Q: What does ML-DFT (r2SCAN) give for tetragonal NdLa<sub>2</sub>B<sub>2</sub> (I4/mmm)?
A: The Im ε<sub>inter</sub> at ħω = 5 eV is 5.33.

Task: estimate the ML-DFT (r2SCAN) result for Ba2Sr5LaSi2Au2 (I4/mmm).
Answer: Im ε<sub>inter</sub> at ħω = 5 eV 4.09

Q: What does ML-DFT (r2SCAN) give for monoclinic Y<sub>2</sub>IrSi (P2<sub>1</sub>/m)?
A: The Im ε<sub>inter</sub> at ħω = 5 eV is 8.12.

Task: estimate the ML-r2SCAN+rVV10 result for Ga2Bi4Sb2Ir3Pd3 (P3m1).
Answer: Im ε<sub>inter</sub> at ħω = 5 eV 8.17

Q: What does ML-DFT (r2SCAN) give for In2AgSi2 (P4mm)?
A: The Im ε<sub>inter</sub> at ħω = 5 eV is 4.10.

Q: What does ML-DFT (r2SCAN) give for orthorhombic BaIn<sub>3</sub>Ga<sub>5</sub> (Cmcm)?
A: The Im ε<sub>inter</sub> at ħω = 5 eV is 3.31.

Task: estimate the ML-DFT (r2SCAN) result for tetragonal SrMg<sub>2</sub>Al<sub>2</sub> (I4<sub>1</sub>22).
Answer: Im ε<sub>inter</sub> at ħω = 5 eV 2.97

Task: estimate the ML-DFT (r2SCAN) result for TiTaCuAu (P4mm).
Answer: Im ε<sub>inter</sub> at ħω = 5 eV 10.0

Q: What does ML-r2SCAN+rVV10 give for cubic TeZrSe<sub>2</sub> (Im-3m)?
A: The Im ε<sub>inter</sub> at ħω = 5 eV is 8.11.

Q: What does ML-DFT (r2SCAN) give for MgGaAl4 (Cmmm)?
A: The Im ε<sub>inter</sub> at ħω = 5 eV is 1.40.

Task: estimate the ML-DFT (r2SCAN) result for orthorhombic HfMnGe (Pnma).
Answer: Im ε<sub>inter</sub> at ħω = 5 eV 9.8

Task: estimate the ML-DFT (r2SCAN) result for orthorhombic ZrMoSi (Pmmn).
Answer: Im ε<sub>inter</sub> at ħω = 5 eV 10.0

Task: estimate the ML-DFT (r2SCAN) result for tetragonal Ca<sub>5</sub>Po<sub>2</sub>Cd (I4/mcm).
Answer: Im ε<sub>inter</sub> at ħω = 5 eV 5.34

Q: What does ML-DFT (r2SCAN) give for Mg4Cu4Sb (I4/mmm)?
A: The Im ε<sub>inter</sub> at ħω = 5 eV is 4.23.

Q: What does ML-DFT (r2SCAN) give for cubic HoRh<sub>3</sub> (Pm-3m)?
A: The Im ε<sub>inter</sub> at ħω = 5 eV is 10.1.

Task: estimate the ML-DFT (r2SCAN) result for tetragonal NbGaAl<sub>2</sub> (I4/mmm).
Answer: Im ε<sub>inter</sub> at ħω = 5 eV 17.9

Q: What does ML-r2SCAN+rVV10 give for Sr6Cr8Ga3Sn4Pd3 (Amm2)?
A: The Im ε<sub>inter</sub> at ħω = 5 eV is 6.12.

Q: What does ML-DFT (r2SCAN) give for tetragonal Ho<sub>5</sub>In<sub>7</sub>Ge<sub>9</sub>Pd<sub>2</sub>Pt<sub>36</sub> (P-4m2)?
A: The Im ε<sub>inter</sub> at ħω = 5 eV is 7.81.

Task: estimate the ML-DFT (r2SCAN) result for rhombohedral Y<sub>8</sub>Bi<sub>3</sub>NS<sub>4</sub> (R-3m).
Answer: Im ε<sub>inter</sub> at ħω = 5 eV 7.46

Q: What does ML-r2SCAN+rVV10 give for Ac5Sb2NSe (P4/mmm)?
A: The Im ε<sub>inter</sub> at ħω = 5 eV is 8.10.

Task: estimate the ML-DFT (r2SCAN) result for Sc12Sb2Rh4O3 (Fm-3m).
Answer: Im ε<sub>inter</sub> at ħω = 5 eV 8.7

Q: What does ML-DFT (r2SCAN) give for LuCu2SnGe (Imm2)?
A: The Im ε<sub>inter</sub> at ħω = 5 eV is 8.7.

Q: What does ML-DFT (r2SCAN) give for tetragonal Sc<sub>2</sub>Ni<sub>4</sub>Ge<sub>3</sub>P (P4mm)?
A: The Im ε<sub>inter</sub> at ħω = 5 eV is 9.0.

Task: estimate the ML-DFT (r2SCAN) result for tetragonal Pd<sub>2</sub>Ga<sub>5</sub> (I4/mmm).
Answer: Im ε<sub>inter</sub> at ħω = 5 eV 6.68

Task: estimate the ML-DFT (r2SCAN) result for Ho6In9W2O18 (R-3m).
Answer: Im ε<sub>inter</sub> at ħω = 5 eV 3.08

Task: estimate the ML-DFT (r2SCAN) result for orthorhombic HIn<sub>3</sub>Sn<sub>2</sub> (Cmmm).
Answer: Im ε<sub>inter</sub> at ħω = 5 eV 1.72

Q: What does ML-DFT (r2SCAN) give for tetragonal Ca<sub>2</sub>AlLa (P4/mmm)?
A: The Im ε<sub>inter</sub> at ħω = 5 eV is 3.44.

Task: estimate the ML-DFT (r2SCAN) result for La5CoGa2 (Pbam).
Answer: Im ε<sub>inter</sub> at ħω = 5 eV 6.18

Q: What does ML-DFT (r2SCAN) give for orthorhombic Hf<sub>2</sub>Se<sub>3</sub> (Pnma)?
A: The Im ε<sub>inter</sub> at ħω = 5 eV is 10.2.

Q: What does ML-DFT (r2SCAN) give for monoclinic Sr<sub>3</sub>Ca<sub>3</sub>Pd<sub>2</sub>Rh (C2/c)?
A: The Im ε<sub>inter</sub> at ħω = 5 eV is 2.86.

Task: estimate the ML-DFT (r2SCAN) result for Pd6TiSb2 (P-62m).
Answer: Im ε<sub>inter</sub> at ħω = 5 eV 7.29

Q: What does ML-DFT (r2SCAN) give for AgCuIr2Zn2 (P1)?
A: The Im ε<sub>inter</sub> at ħω = 5 eV is 7.16.